ML estimates for materials that may not exist:

## Cs₃Ca₂BiO₆ (space group C2/m)
ML-DFT (r2SCAN) results
energy offset between the first and second valence bands: 0.010 eV

## LiTm₂CuTe₂S₂ (space group P1̄), at 300 K
ML-r²SCAN+rVV10 results
frequency below which phonons contribute 50% of κL: 33.5 1/cm

## BaAgGe₃ (space group Fmm2)
ML-DFT (r2SCAN) results
lowest free-carrier plasma energy: 2.14 eV

## CsKLiVH6 (space group P-3m1)
ML-DFT (r2SCAN) results
energy separation to the next conduction band of the same spin: 0.57 eV

## K2YCl5 (space group Pnma), at 300 K
ML-r²SCAN+rVV10 results
heat-capacity-weighted phonon–phonon linewidth in per cent of frequency: 5.08

## Rb₃Sc₂Br₉ (space group P6₃/mmc), at 300 K
ML-r²SCAN+U+rVV10 results
off-diagonal contribution to lattice thermal conductivity in percent: 40.6

## MgAg2Sc2 (space group Pmmn)
ML-DFT (r2SCAN) results
imaginary part of the interband dielectric function at 5 eV: 5.66

## La₃Mg₂In₂Ni₄ (space group P4/n)
ML-DFT (r2SCAN) results
σ_abs/V for a small spherical nanoparticle in water at λ = 700–1350 nm: 5.27 μm²/μm³